Estimates, from a fitted model

For each compound: ML-estimated band gap E_g [electron-volts]; ML-estimated volume per atom [Å³]; ML-estimated formation enthalpy per atom [eV/atom]; ML-estimated thermal conductivity [W/m·K]; ML-estimated Debye characteristic temperature [K]
EuCuPS₀.₀₆Se₃.₉₄: 1.84, 24.9, -0.86, 1.10, 191
LiNb₀.₃₃Ta₀.₆₇O₃: 4.08, 10.55, -2.90, 3.47, 500
K₂CaTa₂O₇: 3.97, 14.09, -3.00, 2.13, 443
CsB₀.₉₄As₀.₀₆Se₃: 2.06, 29.5, -0.67, 0.72, 138
Al₂FeSe₄: 1.93, 23.2, -0.89, 2.94, 247
KSn₂Br₅: 3.15, 31.9, -1.13, 0.498, 137
ScCuCa₀.₀₁O₁.₂₅N₀.₇₅: 1.83, 11.74, -1.98, 4.62, 453
Ca₃Se₀.₂₄SnTe₃.₇₆: 1.46, 31.5, -1.41, 0.96, 223
La₄NdIn₀.₉₅Ga₀.₀₅S₉: 2.21, 24.0, -2.16, 0.95, 283
KCaF₃ (potassium calcium fluoride): 10.86, 16.75, -3.74, 4.44, 419
ZnCsSe₃: 2.17, 31.0, -0.84, 0.58, 154
Cd₀.₉₃Ni₀.₀₇S: 2.34, 23.8, -0.71, 3.78, 218
NiGeS (Pca21): 0.49, 14.93, -0.46, 6.0, 439
Lu₀.₄₁Er₀.₅₉VO₄: 3.65, 13.06, -3.16, 6.4, 411
Mg₄GaC₂S: 1.91, 15.11, -0.48, 5.4, 532
ZrCrAgSe4: 0.74, 22.6, -0.92, 0.77, 201
Ag2Se4SiHg: 1.55, 25.1, -0.32, 0.328, 168
CsGe₅GaS₁₂: 3.00, 25.6, -0.66, 1.10, 234
CaAg₂Te₂: 1.55, 26.8, -0.78, 0.60, 168
KGdSe2: 3.10, 29.4, -1.98, 2.30, 226
CaAl3H7O9: 6.89, 8.21, -2.20, 2.75, 668
Sn0.75Ge0.25Bi4Se7: 0.45, 27.9, -0.34, 0.66, 172
MoSe₁.₈₆Te₀.₁₄: 1.43, 20.4, -0.74, 17.1, 255
Cd0.977Ga0.023O: 2.61, 13.05, -1.35, 6.5, 337
Gd2NiO4: 3.54, 12.44, -3.02, 2.97, 378
RbMg₄Al₅S₁₂: 3.97, 21.7, -1.53, 2.00, 338
LiCeTe₂: 1.58, 30.2, -1.56, 1.23, 190
Rb₂Y₂In₃AgSe₉: 1.89, 29.1, -1.23, 0.63, 180
TiCu₀.₁₃Pt₀.₈₇O₃: 1.56, 10.92, -2.05, 4.91, 411
InSb₀.₉₆Bi₀.₀₄: 0.17, 34.3, -0.14, 6.6, 203
Sb₂.₈Bi₁.₂Se₅I₂: 1.20, 29.9, -0.28, 0.52, 149
Rb2AgAs0.8Sb0.2S4: 2.09, 28.7, -0.73, 0.55, 174